crystal	symmetry	theory	remark	minimum lattice thermal conductivity [W/mK]
Co1 Si1 Te1	Pbca	ML-r²SCAN	-	1.13
Ba3 Ge1 Li8 O6 S13 V4	P-1	ML-r²SCAN	-	0.710
BaY3Mg12Ir2Ru3	F-43m	ML-r²SCAN	probably metallic, and in good metals electrons carry most of the heat	0.678
Ca1 Rh4 Si4 Y1	P6_3/m	ML-r²SCAN	probably metallic, and in good metals electrons carry most of the heat	1.10
Au1 N2 Y8	C2/m	ML-r²SCAN	probably metallic, and in good metals electrons carry most of the heat	0.601
Ga1 S2	Pnnm	ML-r²SCAN	-	0.700
Fe11 Ge3 O23	P-43m	ML-r2SCAN+U	-	1.65
Pt5 Rh4 Ru1	P4/mmm	ML-r²SCAN	probably metallic, and in good metals electrons carry most of the heat	0.97